Estimates, from a fitted model

For NaY0.6Ho0.4Se2O6: ML-estimated relative permittivity ≈ 14.6
For La3GdFe4O10: ML-estimated relative permittivity ≈ 27.2
For La2SrTiO6 [P21/c]: ML-estimated relative permittivity ≈ 33.8
For Nb4CdCO13: ML-estimated relative permittivity ≈ 21.6
For SnGd2O5: ML-estimated relative permittivity ≈ 14.9
For RuBiSe4: ML-estimated relative permittivity ≈ 37.3